Estimated by a model fitted to DFT

Compound	Space group	Case	Method	Migration barrier [eV]
GaN	P6_3mc	B interstitial migration, wurtzite, q = -1	ML-estimated r2SCAN	1.78